# Machine-learning estimates for known or invented materials

compound & symmetry & case & method & remark & transition level ε(+/0) measured from the VBM [eV] \\
\hline
Rh3Pa3Sb4 & I-43d, cubic & point defect Se_Sb & ML-DD-RSH-CAM & further charges may be stable & 0.6 \\
MgGeN2 & Pna21, orthorhombic & point defect Al_Mg & ML-r2SCAN with HSE06 band edges & further charges may be stable & 4.1 \\
Y4GeO8 & C2/m, monoclinic & point defect Mg_Y & ML-HSE & further charges may be stable & 0.7 \\
WZn2S4 & I-42m, tetragonal & point defect F_S & ML-HSE & further charges may be stable & 0.9 \\
ULa6O12 & R-3, rhombohedral & point defect Zr_La & ML-HSE & further charges may be stable & 2.8 \\
Mg3HgO4 & Cmmm & Al on Mg's site & ML-DD-RSH-CAM & further charges may be stable & 3.3 \\
Gd2Zn2O5 & Pca21 & Cr on Zn's site & ML-r2SCAN with HSE06 band edges & further charges may be stable & 2.9 \\
H2ZrSi3O9 & P63/m, hexagonal & point defect La_H & ML-r2SCAN with HSE06 band edges & further charges may be stable & 4.8 \\
ZnCu$_2$GeTe$_4$ & I$\bar{4}$ & Ho on the Cu site & ML-HSE & further charges may be stable; 4f levels left out & 0.5 \\
clinosafflorite (CoAs2) & - & point defect Li_i & ML-r2SCAN with HSE06 band edges & further charges may be stable & 0.4 \\
Sr2NO6H3 & P-62m, hexagonal & point defect O_i & ML-DD-RSH-CAM & further charges may be stable & 2.6 \\
LiGeLaO4 & I-4 & La vacancy & ML-r2SCAN with HSE06 band edges & further charges may be stable & 1.2 \\
Zn3HgSi4As8 & P-4, tetragonal & point defect V_As & ML-DD-RSH-CAM & further charges may be stable & 0.5 \\
MgF2 & Fm-3m & F vacancy & ML-r²SCAN & further charges may be stable & 7.5 \\
GaAs & F-43m, cubic & point defect Ga_i & ML-HSE & further charges may be stable & 1.4 \\
InBO3 & R-3c, rhombohedral & point defect Si_B & ML-DD-RSH-CAM & further charges may be stable & 5.8 \\
BaB2Se4 & Cc, monoclinic & point defect La_Ba & ML-HSE & further charges may be stable & 2.2 \\
HfS2 & P63/mmc, hexagonal & point defect Ta_Hf & ML-r2SCAN+rVV10 with HSE06 band edges & further charges may be stable & 1.3 \\
Te2O5 & Pca21, orthorhombic & point defect O_Te & ML-HSE & further charges may be stable & 1.4 \\
Li4P2S6 & P-3m1, trigonal & point defect As_S & ML-HSE & further charges may be stable & 1.3 \\
roterbärite (PdCuBiSe3) & - & point defect H_i & ML-HSE & further charges may be stable & 0.9 \\
W2Ag2O7 & P-1, triclinic & point defect As_W & ML-DD-RSH-CAM & further charges may be stable & 0.8 \\
CuCdGaS3 & Cm & Cr on Cu's site & ML-HSE & further charges may be stable & 0.9 \\
orthorhombic HfSrO3 & Pnma, orthorhombic & point defect Ce_Sr & ML-HSE & further charges may be stable & 5.5 \\
PdS & P42/m, tetragonal & point defect Si_S & ML-HSE & further charges may be stable & 0.6 \\
arsenopyrite-type FeSbS & - & point defect H_i & ML-r2SCAN with HSE06 band edges & further charges may be stable & 1.0 \\
K2TiO3 & Cmcm & Sc on Ti's site & ML-HSE & further charges may be stable & 1.0 \\
Ga2InAs3 & Cc, monoclinic & point defect Sn_In & ML-r2SCAN+rVV10 with HSE06 band edges & further charges may be stable & 1.0 \\
Cu2K4O7 & P21/c, monoclinic & point defect V_O & ML-r2SCAN with HSE06 band edges & further charges may be stable & 0.9 \\
BAsO4 & P3121 & Be on B's site & ML-DD-RSH-CAM & further charges may be stable & 1.3 \\
WMg3N4 & Pmn21, orthorhombic & point defect W_Mg & ML-HSE & further charges may be stable & 3.3 \\
Sc3SmS6 & P21/m, monoclinic & point defect V_S & ML-r2SCAN with HSE06 band edges & further charges may be stable; 4f levels left out & 1.5 \\